Neural-network predictions.

ML-r2SCAN+rVV10 predicts that amorphous TeO2-K2O-SiO2-Al2O3 (13.9 mol% SiO2, 13.3 mol% K2O and 2.3 mol% Al2O3, balance TeO2) (remark: a learned potential made the glass) has a formation energy per atom of -1.60 eV atom⁻¹.